Rough figures, taken from calculations and perturbed at random

Compound; Symmetry; System; Functional; Result
monoclinic HfO2; -; (La_Hf–Zr_Hf) defect complex; approximate HSE; E_b (energy cost of separating the pair) for neutral pair from neutral constituents -0.16 eV
α-Al2O3; R-3c; Ge on Al's site next to interstitial O; approximate HSE; E_b (energy cost of separating the pair) for Ge_Al^{•} + O_i^{•} → (Ge_Al-O_i)^{••} -0.46 eV